# A fitted model's guesses for known or invented materials (not calculations)

1. Ca2 Ge3 O8 in C2/m, #12, v_O defect, in the growth that favours it most: ML-r²SCAN with HSE06 band edges (remark: further charges may be stable) formation energy with Fermi level in mid gap 1.20 eV
2. amorphous W72B28 oxide: ML-r²SCAN+rVV10 (remark: a learned potential made the glass) formation energy -2.25 eV/atom
3. CaBi2ZrO6 in R3: ML-r²SCAN hole mass 6.1 m_e
4. In0.75Ga0.25As/Zn0.5625Mg0.4375Se on InP(001): ML-HSE06 with spin–orbit coupling (remark: this method failed a lab check) electron barrier from the first layer into the second 0.91 eV
5. (10-14)-oriented Au15 Hg5 In3 Sn3 surface in R3m, #160: ML-r²SCAN work function 4.48 eV
6. Ca2 Ga7 Ge1 in P-62m, #189: ML-r²SCAN (remark: without LO-TO splitting) highest zone-center phonon 241 cm-1
7. TbInO3 in Pnma: ML-GW (G0W0@r²SCAN) (remark: 4f levels left out) estimated band gap 4.65 eV
8. V in Im-3m, dilute Mo solute: ML-r²SCAN heat of solution from its element -0.25 eV
9. a-GaAsSeS (atomic ratio Ga:As:Se:S = 7:27:11:55): an ML model of a learned potential density 3.17 g/cm³
10. a-Zr–Ti–Ta–O (14.8 at.% Zr, 15.1 at.% Ti, 3 at.% Ta and 67.2 at.% O): ML-r²SCAN with HSE06's shift (remark: a learned potential made the glass; this method failed a lab check) estimated Tauc gap 4.25 eV
11. F1 Nb2 O7 Sb1 in Cmmm, #65: ML-r²SCAN hole mass 2.16 m_e
12. Hf3 K2 Mo3 O17 in Fd-3m, #227: ML-r²SCAN electronic permittivity 3.49
13. Al6 Ba3 S4 Se2 Te6 in P2, #3, at 300 K: ML-r²SCAN+rVV10 isotopically pure lattice thermal conductivity 0.90 W/(m K)
14. AgCuZnSiTe4 in I-4, N on Te's site: ML-HSE (remark: further charges may be stable) transition level above valence band (0/-1) 0.04 eV
15. LaInO3(100) with a Sb(0001) overlayer: ML-r²SCAN+rVV10 with HSE06 band edges electron barrier 1.46 eV
16. Fm-3m Ca(111) on Fm-3m MgO(100): ML-r²SCAN+rVV10 with HSE06 band edges (remark: this method failed a lab check) electron barrier 1.92 eV
17. (100)-oriented Be2 Ge1 P4 Si1 surface in I-4, #82: an ML model of the study of adsorption in HSE06+D4 (starting from r²SCAN's structures) adsorption energy of O by HSE06+D4 -1.67 eV
18. 1L ZrS3/Mo(100): ML-r²SCAN+rVV10 unrelaxed work of separation 5.80 J/m²
19. Ba1 Co1 O6 Ru1 in P312, #149: ML-r²SCAN+U electron effective mass 4.7 m_e
20. Al1 Ca3 P3 in Pnma, #62, Li_Al defect: ML-r²SCAN with HSE06 band edges (remark: further charges may be stable) transition level above valence band (0/-1) 0.11 eV
21. amorphous Ta49Sb40Y11 oxynitride with 30% N: ML-r²SCAN (remark: a learned potential made the glass) estimated gap with tail states 2.45 eV
22. Cs4Sn2S7 in C2: ML-HSE estimated band gap 3.25 eV
23. Mn2TiSn in I4/mmm, (101) surface: ML-r²SCAN work function 3.80 eV
24. Ti6Sr2N in Fm-3m: ML-r²SCAN, from the Fermi surface mean plasma frequency 1.90 eV